Estimates, from a fitted model

ML-estimated E_g [electron volts]:
Bi0.4Ce0.6BS3 | 1.9
CrH3 | 2.5
NaBe2AuO3F2 | 2.8
ZnAg2Te2 | 1.0
W5.4Mo3.6O26 | 2.6
Li0.38Cu1.62MgSnS4 | 1.7
CoSrSO | 1.4
BaPdP2O7 | 2.6
Ba3Al2P1.2As2.8 | 1.4
CsHo0.99Dy0.01S2 | 3.7
Na2SiIn2O6 | 4.0
Ir0.92Fe0.08Br3 | 1.5
MnPSiAs | 1.2
In2Cu2GeS6 | 1.8
Cd0.71Hg0.29Se | 0.9
K2TeBr4I2 | 1.7